Estimated by a model fitted to DFT

{"formula": "orthorhombic HfSi(210) with a fcc Pt(100) overlayer", "xc": "ML-estimated r2SCAN+rVV10", "separation work [J m⁻²]": 4.94}
{"formula": "RuAl(110)/Ti-terminated 312 MAX-structured Ti₃AlC₂(0001)", "xc": "ML-estimated r2SCAN+rVV10", "remark": "this method has passed no lab check, and failed one on pairs that react", "ideal work of separation (W_sep) [J m⁻²]": 4.9}